Surrogate-model predictions

Formula & Case & Method & Remark & E(+1/0) - E$_{VBM}$ [eV] \\
\hline
3C-carborundum & C-Se pair (C$_\text{Si}$–Se$_\text{C}$) & ML-HSE06 hybrid DFT & shallow levels aren't counted & 2.08 \\